Estimated by a model fitted to DFT

low quartz (silica), Ag–O complex ($\mathrm{Ag_{Si}}$–$\mathrm{O_{i}}$) by estimated HSE06 hybrid DFT -> binding energy of the complex for neutral defects (positive if bound) 2.32 eV
cubic indium phosphide (space group F$\bar{4}$3m), Re–Y complex ($\mathrm{Re_{In}}$–$\mathrm{Y_{In}}$) by ML-HSE06 hybrid DFT -> binding energy of the complex for neutral defects (positive if bound) 0.09 eV
4H-silicon carbide, K–Si complex ($\mathrm{K_{C}}$–$\mathrm{Si_{C}}$) by estimated HSE06 hybrid DFT -> binding energy of the complex for neutral defects (positive if bound) 0.92 eV
wurtzite beryllium oxide, Be-vacancy-assisted migration of Be-site Fe, q=-3 by estimated HSE06 hybrid DFT -> migration barrier 1.96 eV
HZO (space group Pc), Al–As complex ($\mathrm{Al_{Zr}}$–$\mathrm{As_{Zr}}$), ordered alloy by surrogate HSE06 hybrid DFT -> binding energy of the complex for ($\mathrm{Al_{Zr}}$-$\mathrm{As_{Zr}}$) (q = 0) formed from $\mathrm{Al_{Zr}}$ (q = -1) + $\mathrm{As_{Zr}}$ (q = +1) (positive if bound) 0.51 eV
h-boron nitride, C–Ni complex ($\mathrm{C_{i}}$–$\mathrm{Ni_{i}}$) by estimated HSE06 hybrid DFT (remark: shallow levels aren't counted) -> (+1/0) CTL above the VBM 1.96 eV
α-alumina, K–Nb complex ($\mathrm{K_{Al}}$–$\mathrm{Nb_{Al}}$) by ML-HSE06 hybrid DFT (remark: shallow levels aren't counted) -> (+1/0) CTL above the VBM 1.14 eV
zinc-blende gallium arsenide (space group F$\bar{4}$3m), C–H complex ($\mathrm{C_{Ga}}$–$\mathrm{H_{i}}$) by ML-HSE06 hybrid DFT -> binding energy of the complex for p-type limit, E$_F$ = E$_v$ (positive if bound) 0.73 eV
2H-MoS2 (space group P63/mmc), Se on S's site next to interstitial Fe by ML-predicted HSE06 hybrid DFT (remark: shallow levels aren't counted) -> (+1/0) CTL below the CBM 0.17 eV
zinc-blende cadmium telluride, Cd-vacancy-assisted migration of Cd-site Si, q=-2 by ML-predicted HSE06 hybrid DFT -> migration barrier 1.72 eV
hexagonal lanthanum oxide (space group P$\bar{3}$m1), S–Li complex ($\mathrm{S_{O}}$–$\mathrm{Li_{i}}$) by ML-predicted HSE06 hybrid DFT -> binding energy of the complex for ($\mathrm{S_{O}}$-$\mathrm{Li_{i}}$) (q = +7) formed from $\mathrm{S_{O}}$ (q = +6) + $\mathrm{Li_{i}}$ (q = +1) (positive if bound) -0.51 eV
β-Ga2O3 (space group C2/m), Re on Ga's site next to Ti on Ga's site by surrogate HSE06 hybrid DFT -> binding energy of the complex for ($\mathrm{Re_{Ga}}$-$\mathrm{Ti_{Ga}}$) (q = +4) formed from $\mathrm{Re_{Ga}}$ (q = +3) + $\mathrm{Ti_{Ga}}$ (q = +1) (positive if bound) -1.04 eV
carbon (space group Fd$\bar{3}$m), Ga–Li complex ($\mathrm{Ga_{C}}$–$\mathrm{Li_{i}}$) by surrogate HSE06 hybrid DFT (remark: shallow levels aren't counted) -> (+1/0) CTL above the VBM 0.24 eV
monoclinic HfO2 (space group P21/c), Sc on Hf's site next to Si on Hf's site by ML-predicted HSE06 hybrid DFT -> binding energy of the complex for ($\mathrm{Sc_{Hf}}$-$\mathrm{Si_{Hf}}$) (q = -1) formed from $\mathrm{Sc_{Hf}}$ (q = -1) + $\mathrm{Si_{Hf}}$ (q = 0) (positive if bound) 0.25 eV
cassiterite (tin dioxide), Sc–Mn complex ($\mathrm{Sc_{Sn}}$–$\mathrm{Mn_{i}}$) by estimated HSE06 hybrid DFT (remark: shallow levels aren't counted) -> (+2/+1) CTL above the VBM 1.78 eV
diamond-cubic silicon, Si-vacancy-assisted migration of Si-site Ca, q=+2 by ML-r2SCAN meta-GGA -> migration barrier 2.14 eV
hexagonal gallium nitride, Sb–Sn complex ($\mathrm{Sb_{Ga}}$–$\mathrm{Sn_{Ga}}$) by ML-estimated HSE06 hybrid DFT -> binding energy of the complex for ($\mathrm{Sb_{Ga}}$-$\mathrm{Sn_{Ga}}$) (q = +3) formed from $\mathrm{Sb_{Ga}}$ (q = +2) + $\mathrm{Sn_{Ga}}$ (q = +1) (positive if bound) -0.92 eV
rhombohedral lanthanum aluminate, $\mathrm{S_{i}}$ migration, q=+2 by estimated r2SCAN meta-GGA -> migration barrier 1.73 eV
monoclinic ZrO2 (space group P21/c), Sc on Zr's site next to interstitial Fe by surrogate HSE06 hybrid DFT (remark: shallow levels aren't counted) -> (0/-1) CTL above the VBM 3.98 eV
α-quartz germanium dioxide, Cd–C complex ($\mathrm{Cd_{Ge}}$–$\mathrm{C_{i}}$) by ML-HSE06 hybrid DFT (remark: shallow levels aren't counted) -> (+2/+1) CTL above the VBM 0.71 eV
ceria (CeO2) (space group Fm-3m), Be on Ce's site next to Na on Ce's site by surrogate HSE06 hybrid DFT -> binding energy of the complex for ($\mathrm{Be_{Ce}}$-$\mathrm{Na_{Ce}}$) (q = -3) formed from $\mathrm{Be_{Ce}}$ (q = -2) + $\mathrm{Na_{Ce}}$ (q = -1) (positive if bound) 0.86 eV
bixbyite indium oxide (space group Ia$\bar{3}$), Cl–F complex ($\mathrm{Cl_{O}}$–$\mathrm{F_{O}}$) by ML-predicted HSE06 hybrid DFT -> binding energy of the complex for ($\mathrm{Cl_{O}}$-$\mathrm{F_{O}}$) (q = +2) formed from $\mathrm{Cl_{O}}$ (q = +1) + $\mathrm{F_{O}}$ (q = +1) (positive if bound) -0.27 eV
wurtzite aluminum nitride, Ba–Ta complex ($\mathrm{Ba_{Al}}$–$\mathrm{Ta_{Al}}$) by ML-HSE06 hybrid DFT -> binding energy of the complex for neutral defects (positive if bound) 3.67 eV
2H-tungsten disulfide (space group P6$_3$/mmc), O–Ti complex ($\mathrm{O_{S}}$–$\mathrm{Ti_{W}}$) by ML-estimated HSE06 hybrid DFT -> binding energy of the complex for ($\mathrm{O_{S}}$-$\mathrm{Ti_{W}}$) (q = -2) formed from $\mathrm{O_{S}}$ (q = 0) + $\mathrm{Ti_{W}}$ (q = -2) (positive if bound) 0.29 eV
zinc-blende ZnTe, $\mathrm{H_{i}}$ migration, q=-1 by estimated HSE06 hybrid DFT -> migration barrier 0.81 eV
zinc-blende ZnSe (space group F-43m), Ga on Se's site next to interstitial Mn by ML-predicted HSE06 hybrid DFT (remark: shallow levels aren't counted) -> (+2/+1) CTL above the VBM 0.78 eV
zircon (ZrSiO$_4$), La–Nb complex ($\mathrm{La_{Zr}}$–$\mathrm{Nb_{Si}}$) by surrogate HSE06 hybrid DFT (remark: shallow levels aren't counted) -> (-1/-2) CTL below the CBM 0.7 eV
β-silicon nitride, C–Na complex ($\mathrm{C_{Si}}$–$\mathrm{Na_{i}}$) by surrogate HSE06 hybrid DFT -> binding energy of the complex for ($\mathrm{C_{Si}}$-$\mathrm{Na_{i}}$) (q = -1) formed from $\mathrm{C_{Si}}$ (q = -2) + $\mathrm{Na_{i}}$ (q = +1) (positive if bound) 2.83 eV
fluorite calcium fluoride, C–O complex ($\mathrm{C_{F}}$–$\mathrm{O_{F}}$) by ML-estimated HSE06 hybrid DFT -> binding energy of the complex for ($\mathrm{C_{F}}$-$\mathrm{O_{F}}$) (q = 0) formed from $\mathrm{C_{F}}$ (q = +1) + $\mathrm{O_{F}}$ (q = -1) (positive if bound) 2.3 eV
zinc-blende SiGe, C–Ge complex ($\mathrm{C_{Si}}$–$\mathrm{Ge_{i}}$), ordered alloy by estimated HSE06 hybrid DFT -> binding energy of the complex for ($\mathrm{C_{Si}}$-$\mathrm{Ge_{i}}$) (q = 0) formed from $\mathrm{C_{Si}}$ (q = 0) + $\mathrm{Ge_{i}}$ (q = 0) (positive if bound) 1.02 eV